Estimates, from a fitted model

Columns: ML-estimated band gap [electron-volts]; ML-estimated thermal conductivity κ [W/(cm K)]; ML-estimated bulk modulus [GPa]; ML-estimated mean atomic volume [Å³]
Ca0.6Ba2.4P2O8, 7.1 0.0196 80 14.54
BaBi2Se4, 0.66 0.0061 35.2 30.4
FeAs2H4VO7, 2.1 0.0188 53 11.00
GdZn0.2Mg0.8PO, 2.2 0.0255 96 17.22
La2Zn7GeAs2P6, 0.61 0.0196 72 20.2
Cu6PO5Cl (F-43m), 2.6 0.0117 88 12.95
Cu7.52Ag0.48SiSe6, 1.3 0.0070 74 18.25
S4Se9Sn5Tl12, 1.1 0.00336 20.9 28.8
Na0.06K0.94Cu3S2 (C2/m, monoclinic), 1.5 0.0078 46.3 18.26
Hf0.5Ta0.16O1.5N0.84, 3.2 0.0295 129 13.00
I2PdF4, 1.6 0.0132 18.3 20.3
CdGa4As3.96Ge0.04S, 1.4 0.053 71 23.1
CsInBr3, 2.3 0.00497 16.6 37.3
Fe2S3, 0.8 0.051 62 15.86
TmSbSI3Br, 1.9 0.00427 17.1 35.1
NiS1.98Te0.02, 0.45 0.057 88 15.53